Surrogate-model predictions

WO3(001) grown on GdTaO4(001)
functional: estimated r2SCAN+rVV10
work of separation: 0.8 J/m²

P63/mmc Ta4AlC3(0001) on R-3 La4Ti3O12(0001)
functional: estimated r2SCAN+rVV10
remark: this method failed a lab check: work of separation
work of separation: 1.7 J/m²

P63/mmc Cd(10-10) on F-43m GaP(110)
functional: estimated r2SCAN+rVV10
remark: this method failed a lab check: work of separation
work of separation: 0.8 J/m²

VRh3(111) grown on Zn(0001)
functional: estimated r2SCAN+rVV10
work of separation: 3.6 J/m²

Nb2AlC(0001) grown on Pd2Si(0001)
functional: estimated r2SCAN+rVV10
work of separation: 4.4 J/m²

Cmcm YGe3(010) on P6/mmm TaB2(10-12)
functional: estimated r2SCAN+rVV10
work of separation: 3.3 J/m²

Bi2GeO5(100) grown on AgCl(100)
functional: estimated r2SCAN+rVV10
work of separation: 0.7 J/m²

trigonal Si3N4(10-10) grown on AlAs(110)
functional: estimated r2SCAN+rVV10
work of separation: 2 J/m²

Nb(110) on RhSi(110) (FeSi structure)
functional: estimated r2SCAN+rVV10
remark: this method has passed no lab check, and failed one on pairs that react
work of separation: 4 J/m²

LaZn5(0001) grown on Ge4As2Te7(0001)
functional: estimated r2SCAN+rVV10
remark: this method failed a lab check: work of separation
work of separation: 1.1 J/m²

PtSn(10-10) grown on YPt3(100)
functional: estimated r2SCAN+rVV10
work of separation: 2.9 J/m²

TiRu(100) grown on HgF2(110)
functional: estimated r2SCAN+rVV10
remark: this method failed a lab check: work of separation
work of separation: 5.3 J/m²

Pm-3m TiRu(100) on P63/mmc Mg(0001)
functional: estimated r2SCAN+rVV10
work of separation: 3.3 J/m²

film of Hf(0001) on β-silicon nitride-type Si3N4(10−10)
functional: estimated r2SCAN+rVV10
remark: this method failed its lab check
work of separation: 3.3 J/m²

FeCo(110) grown on Li(110)
functional: estimated r2SCAN+rVV10
work of separation: 2.1 J/m²

I4/mmm Bi2O2Te(112) on P-6c2 BaTiSi3O9(0001)
functional: estimated r2SCAN+rVV10
work of separation: 1 J/m²

PrOBr(001) grown on Li3Sb(100)
functional: estimated r2SCAN+rVV10
work of separation: 0.3 J/m²

P-62m Pd2Si(11-21) on I4/mmm Pa(110)
functional: estimated r2SCAN+rVV10
work of separation: 3.5 J/m²

TiC(100) grown on cubic La(111)
functional: estimated r2SCAN+rVV10
work of separation: 2.4 J/m²

film of TiAl(101) on HfC(110)
functional: estimated r2SCAN+rVV10
remark: this method has passed no lab check, and failed one on pairs that react
work of separation: 5 J/m²

Ti2N(111) grown on Nb3Si2(100)
functional: estimated r2SCAN+rVV10
work of separation: 3.6 J/m²

film of Pb(001) on N-ended MoN(11−20)
functional: estimated r2SCAN+rVV10
remark: this method has passed no lab check, and failed one on pairs that react
work of separation: 0.7 J/m²

CrB(111) grown on RbHoSe2(10-11)
functional: estimated r2SCAN+rVV10
remark: this method failed a lab check: work of separation
work of separation: 0.9 J/m²

Cu3Au(111) on BaO-ended BaZrO3(001) (cubic perovskite structure)
functional: estimated r2SCAN+rVV10
remark: this method failed a lab check: a work of adhesion's change between two substrates
work of separation: 0.9 J/m²